These calculated values have been blurred a little, so none is exact.

As for a vacancy of Sr next to interstitial H in tetragonal SrTiO3 (I4/mcm) (remark: sensitive to the host's soft mode; the perfect host can distort, which the reference lacks; the host may rearrange around v_Sr(0)), the association energy for neutral defects (positive if bound) with approximate HSE06 comes out at 3.46 eV.
For Tl in place of Ge or Si at the interface of Si on Si0.75Ge0.25(001) (1.66×10¹⁴ per cm²) (remark: the alloy is an ordered stand-in), approximate r2SCAN gives the total energy with the impurity replacing Si in the interior of Si minus that with it at the main interface site as about 0.15 eV.
Within approximate HSE06, the maximum saddle-point energy of jumps in which the solute moves for migration of the Li_Zn–v_Zn pair in zincblende ZnTe (-3 charge state) (remark: The guest and the vacancy have formal charges of one sign, so they may repel, and be kept together only by the definition) comes to 0.79 eV.
Q: What is the approximate r2SCAN ΔE relative to the closest pair (lowest found, q = +1, d = 4.77 Å) for F on O's site next to Zr on Hf's site in monoclinic HfO2 (P21/c)? A: 0.2 eV.
